Surrogate-model predictions

[ML-estimated r2SCAN+rVV10] Fd-3m Gd2Ti2O7(110) on R-3m BaSiF6(10-10): interfacial work of separation = 0.48 J/m²